crystal & symmetry & case & theory & remark & result \\
\hline
Pb(001)/Hf-terminated orthorhombic perovskite-structured SrHfO$_3$(010) & - & - & ML-r2SCAN+rVV10 & this method failed a lab check & work of separation 0.5 J/m^2 \\
Sb(0001)/B-terminated CuAl2-structured Ta$_2$B(001) & - & - & ML-r2SCAN+rVV10 & this method failed a lab check & work of separation 1.4 J/m^2 \\
amorphous Al61Si24Ti15 oxide & - & - & ML-r2SCAN+rVV10 & a learned potential made the glass & volumetric mass density 3.0 g/cm3 \\
As$_4$Mn$_3$O$_{16}$Zn$_3$ & #14 & - & ML-r2SCAN+U and HSE06 & - & ε$_s$ 9 \\
Re$_2$P on top of AlN(10$\bar{1}$0) & - & - & ML-DFT (r2SCAN) & - & interface energy 2.4 J/m^2 \\
CoGa$_2$Mn$_3$ & #65 & - & ML-DFT (r2SCAN) & - & estimated electronic band gap 0.0 eV \\
Pd(111)/TiO2-terminated cubic perovskite-structured SrTiO$_3$(001) & - & - & ML-r2SCAN+rVV10 & this method failed a lab check & work of separation 1.4 J/m^2 \\
SrSnO2 & C2/c & - & ML-hybrid DFT (HSE06) & - & estimated electronic band gap 2.0 eV \\
amorphous germanium hafnium oxide (Hf/(Ge+Hf) = 0.13) & - & - & ML-r2SCAN+rVV10 & a learned potential made the glass & ΔE$_f$ -2.0 eV/atom \\
ZrNbCr4 & F-43m & neutral Nb vacancy, Nb-rich & ML-DFT (r2SCAN) & - & defect formation enthalpy ΔH$_f$ 4.2 eV \\
Ir$_3$Nd$_4$PtZn$_{12}$ & #12 & - & ML-r2SCAN, quasi-harmonic to first order & - & α$_V$/3 at 300 K (r2SCAN) 13 ppm/°C \\
BIrSb & #31 & - & ML-DFT (r2SCAN) & - & estimated electronic band gap 0.0 eV \\
ScNiGa2 on AlGaAs2(110) & - & - & ML-DFT (r2SCAN) & - & interface energy 0.6 J/m^2 \\
Li$_{17}$Mg$_{18}$Ni$_4$ & #139 & (001) facet & ML-DFT (r2SCAN) & - & E$_{vac}$ − E$_F$ 3.0 eV \\
Sr2WMoO8 & I-4 & (100) surface & ML-DFT (r2SCAN) & - & energy of hydrogen adsorption with the regularized-restored SCAN (r²SCAN) functional 0.5 eV \\
a-Sn$_{0.53}$Zn$_{0.26}$In$_{0.12}$Mg$_{0.09}$O$_x$ & - & - & ML-DFT (r2SCAN) & a learned potential made the glass & DC dielectric constant 15 \\